Ru(0001) on TiO2(001) (anatase structure) by ML-r2SCAN+rVV10 (remark: this method failed a lab check) -> ideal work of separation (W_sep) 1.7 J m⁻²
Mg2Ta3Ga [Pc] by ML-r²SCAN -> plasma energy ħω_p 3.3 eV
barium rhodium silver hydride (BaRhAgH6) [F-43m] by ML-r²SCAN (remark: without LO-TO splitting) -> highest Γ-point phonon frequency 2002 cm⁻¹
O11Ta2Te2 [C2/c] by ML-r²SCAN -> predicted band gap 2.7 eV